Rough figures, taken from calculations and perturbed at random

approximate HSE06 hybrid DFT run on HfO2 [Pca21], Mg on Hf's site next to Ti on Hf's site finished: complex binding energy (isolated defects minus complex) for Mg_Hf[2-] + Ti_Hf[0] ⇌ (Mg_Hf–Ti_Hf)[2-] = -0.31 eV
approximate HSE06 hybrid DFT run on 4H-SiC, pair made of a native C interstitial and substitutional As on the Si site finished: complex binding energy (isolated defects minus complex) for As_Si[+] + C_i[2-] ⇌ (As_Si–C_i)[-] = 1.48 eV
approximate HSE06 hybrid DFT run on GaN, pair made of substitutional O on the N site and substitutional In on the Ga site finished: complex binding energy (isolated defects minus complex) for In_Ga[0] + O_N[+] ⇌ (In_Ga–O_N)[+] = 0.27 eV
approximate HSE06 hybrid DFT run on hexagonal La2O3, pair made of substitutional N on the O site and substitutional Al on the La site finished: complex binding energy (isolated defects minus complex) for Al_La[0] + N_O[-] ⇌ (Al_La–N_O)[-] = 0.3 eV
approximate HSE06 hybrid DFT run on Si, pair made of substitutional Ge and substitutional C finished: complex binding energy (isolated defects minus complex) for Fermi energy at the valence band edge = -0.18 eV
approximate HSE06 hybrid DFT run on monoclinic Ga2O3, pair made of a vacancy on the O sublattice and substitutional Zn on the Ga site finished: complex binding energy (isolated defects minus complex) for neutral pair from neutral constituents = 1.78 eV
approximate HSE06 hybrid DFT run on ordered Hf0.5Zr0.5O2 [Pc, No. 7], pair made of substitutional La on the Zr site and substitutional La on the Zr site, alloy with ordered site occupancy (remark: La_Zr–La_Zr(0) has rearranged away from the named sites; the host may rearrange around La_Zr–La_Zr(0)) finished: complex binding energy (isolated defects minus complex) for La_Zr[0] + La_Zr[0] ⇌ (La_Zr–La_Zr)[0] = 0.58 eV
approximate HSE06 hybrid DFT run on α-Al2O3 [R-3c, No. 167], pair made of substitutional Y on the Al site and substitutional Hf on the Al site (remark: some electrons of Hf_Al–Y_Al(-2) may be the host's own) finished: (-/2-) thermodynamic transition level above the valence band edge = 7.47 eV
approximate HSE06 hybrid DFT run on alpha-quartz GeO2 [P3121], Hf on Ge's site next to a vacancy of O finished: complex binding energy (isolated defects minus complex) for Fermi level at the host's own trapped hole's level = 1.27 eV
approximate HSE06 hybrid DFT run on GaAs, pair made of substitutional Se on the As site and substitutional N on the As site finished: complex binding energy (isolated defects minus complex) for N_As[0] + Se_As[+] ⇌ (N_As–Se_As)[+] = -0.24 eV
approximate HSE06 hybrid DFT run on α-quartz SiO2 [P3_221, No. 154], pair made of the Na interstitial and substitutional Ge on the Si site finished: complex binding energy (isolated defects minus complex) for Ge_Si[0] + Na_i[+] ⇌ (Ge_Si–Na_i)[+] = -0.19 eV
approximate HSE06 hybrid DFT run on monoclinic ZrO2 [P21/c], Nb on Zr's site next to interstitial F (remark: Nb_Zr–F_i can rearrange into a lower defect; F_i can rearrange into a lower defect) finished: complex binding energy (isolated defects minus complex) for Fermi energy at the conduction band edge = -0.06 eV